Formula  Method  Interfacial energy σ [J m-2]
TiIr3 on a N-terminated diamond (001) substrate  ML-r²SCAN  3.40
TiIr on a Si (001) substrate, with interfacial C  ML-r²SCAN  0.74
Zr3Au on a ZnTe (001) substrate  ML-r²SCAN  0.11
NbB2 on a ZnTe (001) substrate  ML-r²SCAN  1.34
YB2 on an O-terminated diamond (110) substrate  ML-r²SCAN  -3.73
TiCu2Al on Si(001), with segregated Au  ML-r²SCAN  0.84
Au5Sn on an InGaP2 (001) substrate  ML-r²SCAN  0.26
NbSn2 on a 6H-SiC (0001) substrate  ML-r²SCAN  1.80